Estimates, from a fitted model

Columns: ML-estimated stiffness coefficient C11 [gigapascals]; ML-estimated thermal conductivity [W/m·K]; ML-estimated atomic volume [Å³]
TmCuIn5 (P4/mmm, #123): 110 41.4 22
Mo<sub>6</sub>TmSb<sub>6</sub> (P6/mmm, no. 191): 210 7.9 20
Hf<sub>0.95</sub>Zr<sub>0.05</sub>C<sub>0.967</sub>: 503 33.3 12.8
CaIF: 66 2.33 25
samarium pyrogermanate pyrochlore: 350 3.75 11.5
Tb<sub>2</sub>Ti<sub>1.5</sub>Ru<sub>0.5</sub>O<sub>7</sub>: 320 1.88 11.8
GaAsS4: 42 2.74 24
BiCu<sub>3</sub>: 140 39.6 15.8
ZrCd: 140 29.4 21
LaNaSb<sub>2</sub>O<sub>7</sub>: 240 2.33 13.2
Re<sub>3</sub>GaP<sub>5</sub>: 330 9.0 14.7
ZnCdTeO<sub>6</sub>: 230 3.35 11.9
Mn<sub>0.37</sub>Zn<sub>3.63</sub>: 130 31.3 14.8
InTlO<sub>2</sub>: 140 2.93 15.9
Be<sub>3</sub>MnS<sub>5</sub>: 120 5.6 16.4
MnK<sub>3</sub>Cl<sub>5</sub> (I4/mcm, no. 140): 36 1.38 28